Approximate values from a learned model:

[ML-r2SCAN+rVV10] monoclinic S₄TaY (space group C2/c, monoclinic): shear modulus G = 20.4 GPa
[ML-r2SCAN+rVV10, quasi-harmonic to first order] monoclinic Ba₄CaGd₃O₁₅Y₄ (space group Pm, monoclinic): average linear CTE at 300 K (r2SCAN) = 9.6 ppm/K
[ML-HSE06+D3] AgBS2 (space group Cmc21): low-frequency dielectric constant = 7.8
[ML-r2SCAN with HSE06 band edges] Sc2W3O12 (space group Pbcn), Zr on Sc's site, in the growth that favours it most (remark: further charges may be stable): defect formation energy with E_F halfway between the VBM and CBM = -0.58 eV
[ML-r2SCAN with hybrid band edges] film of amorphous Ga₀.₉Hf₀.₁O₁.₃₃N₀.₁₅ on GaP (remark: a learned potential made the glass; this method failed a lab check): conduction-band offset ΔE_c (insulator relative to the semiconductor) = -0.29 eV
[ML-r²SCAN] hexagonal Ga₃PtW₂ (space group P6₃/mmc, hexagonal), (0001) surface plane: work function φ = 4.56 eV
[ML-r2SCAN with HSE06 band edges] LaB₆–ZnTe (110) interface (remark: this method failed a lab check): n-type Schottky barrier height = 1.04 eV
[ML-r²SCAN] La3CrAs5 (space group Pmmn): bulk modulus B = 73 GPa